ML-HSE06 + SOC predicts that the Si₁₋ₓGeₓ (x = 0.71875)/Si₁₋ₓSnₓ (x = 0.03125) heterojunction, pseudomorphic on Si₀.₃₇₅Ge₀.₆₂₅(001) (remark: this method failed a lab check) has a barrier height for electrons going from Si₀.₂₈₁₂₅Ge₀.₇₁₈₇₅ to Si₀.₉₆₈₇₅Sn₀.₀₃₁₂₅ of -0.58 eV.

ML-HSE06 + SOC predicts that the CdSe/In₀.₂₅Al₀.₇₅As₀.₃₁₂₅Sb₀.₆₈₇₅ heterojunction, pseudomorphic on GaSb(001) (remark: this method failed a lab check) has a barrier height for electrons going from CdSe to In₀.₂₅Al₀.₇₅As₀.₃₁₂₅Sb₀.₆₈₇₅ of 1.14 eV.

ML-HSE06 + SOC gives the ZnS₁₋ₓSeₓ (x = 0.125)/ZnS₁₋ₓSeₓ (x = 0.5) heterojunction, pseudomorphic on ZnS₀.₅Se₀.₅(001) (remark: this method failed a lab check) a barrier height for electrons going from ZnS₀.₈₇₅Se₀.₁₂₅ to ZnS₀.₅Se₀.₅ of -0.05 eV.

ML-HSE06 + SOC predicts that the AlAs/CdₓMg₁₋ₓS (x = 0.25) heterojunction, pseudomorphic on GaAs(110) (remark: this method failed a lab check) has a barrier height for electrons going from AlAs to Cd₀.₂₅Mg₀.₇₅S of -0.17 eV.